# Properties predicted by machine learning

compound & method & remark & electron barrier [eV] \\
\hline
1L-BiOBr supported on Sn(100) & ML-r²SCAN+rVV10 with HSE06 band edges & this method failed a lab check & -0.33 \\
1L-ZrS$_2$ supported on TiSe$_2$ & ML-r²SCAN+rVV10 with HSE06 band edges & this method failed a lab check & 0.48 \\
1L-GaS supported on Ru(10$\bar{1}$0) & ML-r²SCAN+rVV10 with HSE06 band edges & this method failed a lab check & 0.90 \\
monolayer ZrSe3 on Ag(111) & ML-r²SCAN+rVV10 with HSE06 band edges & this method failed a lab check & 0.32 \\